According to ML-r²SCAN, SrMg3SnN4 (space group Cm, monoclinic) has a splitting of the top two valence bands of 0.07 eV.
At the ML-r²SCAN+rVV10 level, Na2CeI6 (space group R-3, rhombohedral) shows a splitting of the top two valence bands of 0.00 eV.
At the ML-r²SCAN+rVV10 level, SrSn3O2F10 (space group C2/m, monoclinic) shows a splitting of the top two valence bands of 0.03 eV.
At the ML-r²SCAN level, Li5H4F (space group R-3m) shows a splitting of the top two valence bands of 0.71 eV.
According to ML-r²SCAN, Li2HfS3 (space group C2/m, monoclinic) has a splitting of the top two valence bands of 0.00 eV.
According to ML-r²SCAN+rVV10, NaCu2AsSe4 (space group I-42m, tetragonal) has a splitting of the top two valence bands of 0.09 eV.
According to ML-r²SCAN+rVV10, CsRb7Ac3LaAu6S13 (space group P-31c) has a splitting of the top two valence bands of 0.00 eV.
According to ML-r²SCAN+rVV10, C2H14F4O5SeHf (space group P-1, triclinic) has a splitting of the top two valence bands of 0.02 eV.
According to ML-r²SCAN+rVV10, CuC3TeH4F (space group P-1, triclinic) has a splitting of the top two valence bands of 0.40 eV.
At the ML-r²SCAN+rVV10 level, Cs2GeBr5F (space group I4mm, tetragonal) shows a splitting of the top two valence bands of 0.02 eV.
At the ML-r²SCAN level, Cs3PSe3F2 (space group Fmm2) shows a splitting of the top two valence bands of 0.08 eV.
According to ML-r²SCAN, SrCaCr2O8 (space group P-3m1, trigonal) has a splitting of the top two valence bands of 0.07 eV.